Estimates for ideal, clean interfaces

trigonal Ta2N(0001) on top of cubic Mo(111) was studied in ML-estimated r2SCAN+rVV10, where its W_sep equals 5.1 J m⁻².